Calculated results with some random noise added

α-quartz silica, Na interstitial next to a Zr-for-Si substitution (Na_i–Zr_Si) by approximate HSE06 -> binding energy (positive if they attract) (between neutral defects) 1.23 eV
zinc-blende SiGe (F-43m, cubic), Ge vacancy next to a Sb-for-Si substitution (VGe–SbSi), modeled as an ordered alloy by approximate HSE06 (remark: Sb_Si–v_Ge(0) can rearrange into a lower defect; Sb_Si–v_Ge can rearrange into a lower defect; v_Ge(-1) can rearrange into a lower defect) -> binding energy (positive if they attract) (Sb_Si(+1) + v_Ge(-1) → Sb_Si–v_Ge(0)) 1.36 eV
Si (silicon), Cu interstitial next to a substitutional Sn impurity (Cu_i–Sn_Si) by approximate HSE06 -> binding energy (positive if they attract) (Fermi level at the conduction band's bottom) 0.17 eV
c-boron nitride, H interstitial next to a Mg-for-B substitution (H_i–Mg_B) by approximate HSE06 -> binding energy (positive if they attract) (Mg_B(-1) + H_i(-1) → Mg_B–H_i(-2)) 0.08 eV
monoclinic gallium oxide, Ge-for-Ga substitution next to a Fe-for-Ga substitution (GeGa–FeGa) by approximate HSE06 -> binding energy (positive if they attract) (Fermi level at the conduction band's bottom) 0.38 eV
4H-silicon carbide, F interstitial next to a vanadium-for-Si substitution by approximate HSE06 -> binding energy (positive if they attract) (vanadium_Si(0) + F_i(+1) → vanadium_Si–F_i(+1)) 1.22 eV
bixbyite indium oxide (Ia-3, cubic), interstitial O next to the H interstitial (O_i–H_i) by approximate HSE06 -> binding energy (positive if they attract) (H_i(+1) + O_i(0) → H_i–O_i(+1)) 0.16 eV
baddeleyite (zirconia), Ga-for-Zr substitution next to a Ga-for-Zr substitution (GaZr–GaZr) by approximate HSE06 -> binding energy (positive if they attract) (between neutral defects) 1.42 eV